# Estimates from a network trained on simulations

crystal  symmetry  functional  remark  estimated band gap [eV]
Rb2NaAs  P63/mmc  ML-r²SCAN+rVV10  -  0.4
K3NaNp2S6  C2/m  ML-r²SCAN+rVV10  -  1.2
SrCaMgTeO6  Pc  ML-DFT (r2SCAN)  -  3.9
Zr2TiN4  P63/mmc  ML-DFT (r2SCAN)  -  0.0
Ti2CrB6  P6/mmm  ML-DFT-PBEsol  -  0.0
Tb2ScAl4Cu2  C2/m  ML-r²SCANh  4f levels left out  0.0
CuScPdS3  Pmmn  ML-DFT (r2SCAN)  -  0.0
MgV2O6  P6522  ML-DFT (r2SCAN)  -  2.8
Sn4Zn9  I-43m  ML-DFT (r2SCAN)  -  0.0
CeSn2BiAs2Rh9  P-1  ML-DFT (r2SCAN)  -  0.0
Ca3MgAl9Si5Au2  I4/mcm  ML-DFT (r2SCAN)  -  0.0
Er3CuGeS7  P63  ML-DFT (r2SCAN)  4f levels left out  2.0
Be2SiOP2  I-4m2  ML-DFT (r2SCAN)  -  1.2
Sc7NbB24O48  P1  ML-DFT (r2SCAN)  -  1.2
Cd4Te3S  Pmn21  ML-DFT (r2SCAN)  -  1.2
BaSnSb2S6  Pmn21  ML-DFT (r2SCAN)  -  1.2